Machine-learning estimates, not calculations

## P21212 Pd7Se4(100) on R-3 La4Ti3O12(10-14)
ML-r2SCAN+rVV10 results
remark: this method failed a lab check: work of separation
work of separation: 1.06 J/m2

## Pnma NiGe(001) on Fd-3m YRh2(100)
ML-r2SCAN+rVV10 results
work of separation: 3.69 J/m2

## NiSi (011) (Pnma)/Al (100) (Fm3̄m) interface
ML-r2SCAN+rVV10 results
work of separation: 2.31 J/m2

## SrRuO₃ (100) (Pnma)/LaCd (110) (Pm3̄m) interface
ML-r2SCAN+rVV10 results
work of separation: 3.71 J/m2

## P6/mmm LaGa2(10-12) on P4/mmm TaRu(101)
ML-r2SCAN+rVV10 results
work of separation: 2.87 J/m2

## F-43m ZnTe(110) on P-62m NaO(10-10)
ML-r2SCAN+rVV10 results
work of separation: 1.08 J/m2

## CuPd (110)/NiGe (011) interface
ML-r2SCAN+rVV10 results
remark: this method has passed no lab check, and failed one on pairs that react
work of separation: 3.06 J/m2

## ErNiSb (110) (F4̄3m)/Tm₂O₃ (110) (Ia3̄) interface
ML-r2SCAN+rVV10 results
work of separation: 1.73 J/m2